Estimates, from a fitted model

Columns: ML-estimated atomic volume [Å³]; ML-estimated thermal conductivity k [W/(m K)]; ML-estimated Debye temperature [K]; ML-estimated bulk modulus B [GPa]; ML-estimated heat of formation [eV/atom]
SmRbCO3F2 | 14.5 1.4 308 50 -2.9
Ba2CuTe0.15W0.85O6 | 13.4 2.2 341 120 -2.5
ReH2Se6Br2Cl3O | 24 0.8 138 13 -0.38
C6H7I4NBi | 18.7 1.5 148 11 -0.07
Ag4Ni2ZnS2O8 | 13.0 0.9 278 71 -1.1
NaCo0.3Sn1.7O4 | 12.4 3.2 446 130 -1.9
Re2N1.84Cs0.16ClF9 | 17.2 1.2 153 12 -1.7
Ti5Ga2C3 | 12.9 32 658 170 -0.9
Cmcm ZnSbOF2 | 14.4 1.4 301 70 -2.0
Ru2Cr0.9Mn0.1Ge | 13.4 5.8 458 240 -0.27
Pb6Br3O2 | 27 1.0 125 32 -0.8
Tl4SnI6 | 39 0.28 105 17 -0.60
As4Sr3AgO12 | 15.3 1.5 343 71 -2.1
Cr2Mo0.03W0.97O6 | 10.3 9 585 210 -2.3
Ga0.2B0.8N | 7.9 29 1094 260 -1.1
Rb2HC3N3O3 | 15.8 1.1 205 16 -0.9
H27Li2N9V7 | 8.5 3.3 493 33 -0.32
Pd23Sr3Si11 | 15.6 15 287 150 -0.74
SrNd2MnO5 | 14.5 2.1 374 120 -3.2
Ta3K2H19N12 | 10.3 1.9 328 28 -0.42
Si2RuHf4Br6O4 | 22 2.0 199 39 -2.0
Cu3NbS3.1Se0.9 | 21 3.0 283 44 -0.69
Ba9Sn7Se2S14 | 29 0.63 202 35 -1.6
Tb6In3Te9Se8 | 28 6.6 189 51 -1.3
PrTlPt | 23 9 177 90 -0.8
ordered Na0.5Li2.5Al2 | 17.9 41 449 35 -0.13
Mo2Na2SiO8F2 | 13.4 1.8 380 52 -2.5
ZnHfGe3O9 | 13.2 4.4 434 140 -2.3
K3CaF7 | 16.9 1.7 299 34 -2.9
YbAl2.88Cr0.12B4O12 | 8.9 7.7 703 180 -3.1
GaCrGe | 15.0 7.3 361 90 -0.12
B15Te2H18 | 11.1 2.8 273 14 -0.16